A fitted model's guesses for real and hypothetical materials:

When Sr3MgTa2O9 [Pmm2] is calculated with ML-r2SCAN, the electronic part of the relative permittivity at the r²SCAN level is 4.04.

When crystalline W3Ti on an a-HfO2 substrate is calculated with ML-r2SCAN (remark: a learned potential made the glass; this method failed a lab check), the effective work function (EWF) is 3.87 eV.

We ran ML-r2SCAN with hybrid band edges on the GaN–a-P0.9Nb0.1O2.05 interface (remark: a learned potential made the glass; this method failed a lab check) and found that its CBO (insulator − the semiconductor) is 3.66 eV.

We ran ML-r2SCAN+rVV10 on CaBa2Sb2 [P-3m1] and found that its me* is 0.42 mₑ.